Approximate values: calculated results with some random noise added.

Within the approximate r2SCAN+rVV10 approximation, the interfacial work of separation for LaSe(100) (Fm-3m) grown on CuScO2(10-10) (P6_3/mmc) (remark: this method failed a lab check: work of separation) takes the value 0.65 J/m^2.
Applied to a vacancy of O next to interstitial H in HfZrO4 (Pc, an ordered alloy) (remark: the atom fills the vacancy), approximate HSE06 gives the (+/-) thermodynamic transition level below the conduction band edge as about 0.33 eV.
For reference, the approximate HSE06 with spin–orbit coupling change in electron barrier height (ΔΦ_B,n) for the selenium dopant replacing silicon at film site 1, next to 3 Hf and 3 Si atoms, in sample 4 of an amorphous Hf0.50Si0.50 contact to silicon is 0.00 eV.
The short answer is that the approximate HSE06 shift in band alignment of GaP with respect to silicon for the GaP/Si(001) heterojunction with Sn replacing an interfacial Si atom (areal density 1.69 × 10¹⁴ cm⁻²) is about 0.02 eV.
For Au-doped hcp-Co at 650 K, the approximate r2SCAN strongest segregation energy is about -0.24 eV.
The migration barrier within the (0 0 1) plane for Ta_i diffusion in AlN (q=+2, unpaired electrons: 1), according to approximate HSE06, is about 1.65 eV.
With the approximate r2SCAN functional, the barrier to migration in the [0 0 1] direction for Br_i diffusion in rutile SnO2 (#136, q=+1) works out to 0.39 eV.
With the approximate r2SCAN functional, the ΔE_seg (Si0.5Ge0.5 bulk → interface) for B_Ge or B_Si at the Si0.5Ge0.5/Ge(001) heterointerface (areal density 1.55 × 10¹⁴ cm⁻²) (remark: the alloy is an ordered stand-in) works out to about -0.06 eV.
If you need the association energy (positive if bound) for neutral pair from neutral constituents for F_O–H_i in wurtzite BeO, approximate HSE06 gives 4.90 eV.
The approximate r2SCAN energy of the highest-lying transition state in which the impurity atom moves for vacancy-assisted diffusion of substitutional F on O sites in tetragonal ZrO2 (#137, q=+3) (remark: The guest and the vacancy have formal charges of one sign, so they may repel, and be kept together only by the definition) is 0.28 eV.
Turning to Se substituting for Ge or Si at the Si0.5Ge0.5/Si(110) heterointerface (areal density 1.19 × 10¹⁴ cm⁻²) (remark: the alloy is an ordered stand-in), the approximate HSE06 dopant energy difference (Si0.5Ge0.5 interior minus Si interior) amounts to -0.1 eV.
Applied to Al_i diffusion in zinc-blende BN (#216, q=+3), approximate r2SCAN gives the E_m (3D) as about 2.34 eV.
Using approximate r2SCAN, we find that the dopant energy on the P lattice site in the second In0.5Ga0.5P atomic layer from the interface, relative to the primary interface site for the O-for-As or O-for-P substitution at the heterointerface of In0.5Ga0.5P on (001)-oriented GaAs (areal density 1.56 × 10¹⁴ cm⁻²) is about 0.03 eV.
